Neural-network predictions for materials that may not exist (not first-principles results):

[ML-r²SCAN] La3Hf2Ga2N4 [No. 139]: smallest principal plasma frequency = 1.0 eV
[ML-r²SCAN] ZrRh2Nb2 [No. 156]: smallest principal plasma frequency = 3.6 eV
[ML-r²SCAN] FePd8Ge2 [No. 12]: smallest principal plasma frequency = 3.3 eV
[ML-r²SCAN] FeCu4ZnNi2 [No. 123]: smallest principal plasma frequency = 5.0 eV
[ML-r²SCAN] Zn2GeSb3 [No. 9]: smallest principal plasma frequency = 2.9 eV
[ML-r2SCAN+rVV10] MoMn3AlAs4 [No. 8]: smallest principal plasma frequency = 1.3 eV
[ML-r²SCAN] Rh2InSn3 [Pmma]: smallest principal plasma frequency = 3.0 eV
[ML-r²SCAN] UFeAl2 [No. 63]: smallest principal plasma frequency = 2.1 eV